Machine-learning estimates for materials that may not exist (not first-principles results)

Q: What does ML-r2SCAN+rVV10 give for a film of Ba₂Nb₅O₉(001) on SnTe(100)?
A: The smallest cross-interface atomic separation is 3.12 Å.

Q: What does ML-r2SCAN+rVV10 give for F-43m AlAs(110) on Pnma SrSnO3(010)?
A: The smallest cross-interface atomic separation is 1.77 Å.